Machine-learning estimates, not calculations

[ML-estimated r2SCAN+rVV10] P63mc AlN(11-20) covered by Fm-3m Li2O(111): work of separation = 1.37 J m⁻²
[ML-estimated r2SCAN+rVV10] Fd-3m YRh2(110) covered by P63/mcm Ti5Si3(10-10): work of separation = 5.06 J m⁻²
[ML-estimated r2SCAN+rVV10] P63/mmc Ru(10-10) covered by P42/n Hf3Ge(100): work of separation = 5.01 J m⁻²
[ML-estimated r2SCAN+rVV10] R-3m RbTmS2(10-11) on P-3m1 CaI2(0001): work of separation = 0.18 J m⁻²
[ML-estimated r2SCAN+rVV10] P-3m1 TiS2(0001) covered by P63/mmc Mg(0001) (remark: this method failed a lab check: work of separation): work of separation = 1.21 J m⁻²
[ML-estimated r2SCAN+rVV10] C2/m Gd3BiO3(20-1) covered by I-42m Cu2HgGeS4(110): work of separation = 1.69 J m⁻²
[ML-estimated r2SCAN+rVV10] P63/mmc Os(0001) on Pna21 MgSiN2(100) (remark: this method failed a lab check: work of separation): work of separation = 2.48 J m⁻²
[ML-estimated r2SCAN+rVV10] K(110) bonded to Ru-terminated caesium chloride-structured RuSi(111) (remark: this method has passed no lab check, and failed one on pairs that react): work of separation = 1.16 J m⁻²
[ML-estimated r2SCAN+rVV10] R-3m LiPb(01-12) covered by P4132 Nb3Al2C(110): work of separation = 1.75 J m⁻²
[ML-estimated r2SCAN+rVV10] Ni(001) bonded to tugarinovite-structured MoO2(100) (remark: this method has passed no lab check, and failed one on pairs that react): work of separation = 2.3 J m⁻²
[ML-estimated r2SCAN+rVV10] I4/mcm Mo5Ge3(110) covered by Fm-3m Pt(110): work of separation = 4.47 J m⁻²
[ML-estimated r2SCAN+rVV10] P63/mmc Tl(10-10) covered by P6/mmm TaB2(10-12): work of separation = 1.96 J m⁻²
[ML-estimated r2SCAN+rVV10] Cu3Au(111) bonded to anti-CdI2-structured Nb2C(01−11) (remark: this method has passed no lab check, and failed one on pairs that react): work of separation = 3.05 J m⁻²
[ML-estimated r2SCAN+rVV10] Fd-3m Si(111) covered by Im-3m K(110) (remark: this method failed a lab check: work of separation): work of separation = 1.32 J m⁻²
[ML-estimated r2SCAN+rVV10] Pm-3m Ba3SnO(111) on P63/mmc Ti(0001): work of separation = 2.34 J m⁻²
[ML-estimated r2SCAN+rVV10] Pm-3m TbZn(110) on Fm-3m Na2Te(110) (remark: this method failed a lab check: work of separation): work of separation = 1.02 J m⁻²
[ML-estimated r2SCAN+rVV10] Cmc21 Si2N2O(110) covered by P63/mmc Mg(10-10) (remark: this method failed a lab check: work of separation): work of separation = 1.88 J m⁻²
[ML-estimated r2SCAN+rVV10] Im-3m Na(110) covered by P63/mmc Pm(0001): work of separation = 0.94 J m⁻²
[ML-estimated r2SCAN+rVV10] Sr(001) bonded to rock salt-structured KCl(110) (remark: this method failed a lab check: a work of adhesion's change between two substrates): work of separation = 0.36 J m⁻²
[ML-estimated r2SCAN+rVV10] P4/mbm Mo3B2(100) on Pm-3m NdZn(110): work of separation = 3.49 J m⁻²
[ML-estimated r2SCAN+rVV10] P6/mmm LaZn5(11-21) covered by I4/mcm Pt3Ge(101): work of separation = 3.42 J m⁻²
[ML-estimated r2SCAN+rVV10] Fm-3m Pb(111) on Fm-3m ThN(100): work of separation = 1.33 J m⁻²
[ML-estimated r2SCAN+rVV10] Immm Ti3B4(001) on Pmmn Cu3Al(100): work of separation = 3.04 J m⁻²
[ML-estimated r2SCAN+rVV10] P63/mmc YSF(0001) covered by P63/mmc NbSe2(0001) (remark: this method failed a lab check: work of separation): work of separation = 0.26 J m⁻²